# Approximate values from a learned model for possibly hypothetical materials (not first-principles results)

When La(111) deposited on TiO<sub>2</sub>(101) (rutile structure) is calculated with ML-r2SCAN+rVV10 (remark: this method failed a lab check), the work of separation is 2.5 J m-2.

When orthorhombic CdMg<sub>7</sub>Ca<sub>24</sub>O<sub>32</sub> in Fmmm is calculated with ML-r2SCAN meta-GGA, the shear modulus μ is 84 GPa.

When V<sub>Ni</sub><sup>×</sup> in orthorhombic NiTaB in Pmmn (Ni-rich conditions) is calculated with ML-r2SCAN meta-GGA, the defect formation enthalpy ΔH<sub>f</sub> is 2.2 eV.

We ran ML-r2SCAN+rVV10 with HSE06 band edges on P-3m1 SrMg2Sb2(10-11) on Fm-3m KF(100) and found that its valence band offset (SrMg<sub>2</sub>Sb<sub>2</sub> relative to KF) is 6.3 eV.

We ran ML-r2SCAN with HSE06's shift on amorphous Si65Al26B9 oxynitride with 18% N (remark: a learned potential made the glass; this method failed a lab check) and found that its predicted E<sub>g</sub> (Tauc) is 5.9 eV.

We ran ML-r2SCAN+rVV10 on Zn(0001) deposited on Sr-ended SrZrO<sub>3</sub>(010) (orthorhombic perovskite type) (remark: this method failed a lab check) and found that its work of separation is 0.8 J m-2.

We ran ML-r2SCAN meta-GGA on rhombohedral CdLaAsO in R-3m and found that its electron band mass is 0.4 m₀.

When a film of TiZn<sub>2</sub> on 3C-SiC(001) is calculated with ML-r2SCAN with HSE06 band edges (remark: this method failed a lab check), the electron barrier height is 0.3 eV.